Within ML-HSE06 + SOC, AlAs0.875Sb0.125/In0.0625Al0.75Ga0.1875As on InAs(001) (remark: this method failed a lab check) is found to have a barrier height for electrons going from the first layer to the second layer of 0.05 eV.